{"formula": "CsKSeS", "sg": "P3m1, No. 156", "xc": "ML-DFT (r2SCAN)", "r2SCAN band gap without spin-orbit coupling [eV]": 1.5}
{"formula": "SrCo₂As₂", "sg": "I4/mmm, No. 139", "xc": "ML-DFT (r2SCAN)", "interband ε_2 at 1 eV": 18}
{"formula": "La₃Rh₂Tl₄", "sg": "C2/m, No. 12", "xc": "ML-DFT (r2SCAN)", "square root of the mean-square Fermi velocity [×10⁵ m/s]": 3.6}
{"formula": "Rb₂SnSiTe₄", "sg": "P2₁/c, No. 14", "xc": "ML-r2SCAN+rVV10", "estimated E_g (direct) [eV]": 1.7}
{"formula": "YPt₄Au", "sg": "F4̄3m, No. 216", "xc": "ML-DFT (r2SCAN)", "single-crystal elastic constant C44 [GPa]": 86}
{"formula": "HfSb₂Se₄", "sg": "Pmc2₁, No. 26", "xc": "ML-r2SCAN+rVV10", "average volume per atom [Å³ per atom]": 27}
{"formula": "Ga₂RhSn₂", "sg": "C2/m, No. 12", "xc": "ML-DFT (r2SCAN)", "luminous transmittance of a 10 nm thick film [%]": 16}
{"formula": "amorphous Ni74Al26 oxide", "xc": "ML-r2SCAN+rVV10", "remark": "a learned potential made the glass", "average bond length [Å]": 1.99}